ReMoSe4 (P-6m2), at 300 K | ML-r2SCAN+rVV10 | frequency below which heat is carried (90%): 115 cm-1
Zn$_{2}$InGaCu$_{2}$Se$_{3}$S$_{3}$ (#164), at 300 K | ML-r2SCAN+rVV10 | frequency below which heat is carried (90%): 78 cm-1
CaLa$_{2}$SnO$_{6}$ (#146), at 300 K | ML-DFT-r2SCAN | frequency below which heat is carried (90%): 160 cm-1
YSc3Ta2Te6Se6 (C2/c), at 300 K | ML-DFT-r2SCAN | frequency below which heat is carried (90%): 92 cm-1
CoNbNi$_{2}$Si$_{2}$ (#160), at 300 K | ML-DFT-r2SCAN | frequency below which heat is carried (90%): 195 cm-1
Rb$_{2}$Li$_{5}$B$_{7}$O$_{14}$ (#40), at 300 K | ML-DFT-r2SCAN | frequency below which heat is carried (90%): 346 cm-1
Na$_{3}$Co$_{2}$F$_{7}$ (#5), at 300 K | ML-r2SCAN+U | frequency below which heat is carried (90%): 238 cm-1
SrCa$_{2}$F$_{6}$ (#8), at 300 K | ML-DFT-r2SCAN | frequency below which heat is carried (90%): 227 cm-1